Estimated by a model fitted to DFT

| crystal | symmetry | system | theory | remark | result |
|---|---|---|---|---|---|
| rutile SnO2 | - | C occupying one O site paired with N substituting for O at nearest-neighbour distance | ML-predicted HSE06 | shallow levels aren't counted | charge transition level (+3/+1) below the conduction band minimum 0.65 eV |
| α-SnO | P4/nmm | nearest-neighbor pair of a F_i interstitial and a Lu atom occupying a Sn site | surrogate HSE06 | shallow levels aren't counted | -1/-2 thermodynamic level below the CBM 0.18 eV |
| wurtzite GaN | - | Ba substituting for Ga next to Mg on the Ga site | surrogate HSE06 | shallow levels aren't counted | transition level below conduction band (0/-1) 2.17 eV |
| diamond | - | Au_C-B_C pair | ML-HSE06 | shallow levels aren't counted | ε(-1/-2) measured down from the conduction band edge 1.89 eV |
| Hf0.5Zr0.5O2 in hafnia's polar orthorhombic form, with Hf and Zr in alternate (001) planes | - | complex of calcium replacing a hafnium atom and a phosphorus atom occupying a hafnium site | ML-HSE06 | shallow levels aren't counted | ε(-3/-5) measured down from the conduction band edge 0.33 eV |
| α-quartz GeO2 | - | 1NN complex of substitutional Br on the O site with P on the Ge sublattice | ML-HSE06 | shallow levels aren't counted | depth of the +1/0 level below the CBM 1.57 eV |
| α-Al2O3 | R-3c | Li atom at an interstitial site beside Ag replacing an Al atom | ML-predicted HSE06 | shallow levels aren't counted | +1/0 thermodynamic level below the CBM 7.18 eV |
| monoclinic HfO2 | - | Be on Hf's site next to W on Hf's site | ML-HSE06 | shallow levels aren't counted | ε(+2/0) measured down from the conduction band edge 4.74 eV |